Estimated by a model fitted to DFT

ScPt(111) (Pm-3m) on top of ZnF2(100) (P42/mnm) by ML-r2SCAN+rVV10 (remark: this method failed a lab check: work of separation) => work of separation W_sep 1.81 J m-2
TaSi2(0001) (P6422) on top of As2O5(110) (P212121) by ML-r2SCAN+rVV10 (remark: this method failed a lab check: work of separation) => work of separation W_sep 2.96 J m-2
Nb4O5(201) (P42/nmc) on top of GaSe(0001) (P63/mmc) by ML-r2SCAN+rVV10 (remark: this method failed a lab check: work of separation) => work of separation W_sep 0.46 J m-2
PdCoO2(0001) (R-3m) on top of TeO2(110) (P41212) by ML-r2SCAN+rVV10 (remark: this method failed a lab check: work of separation) => work of separation W_sep 2.02 J m-2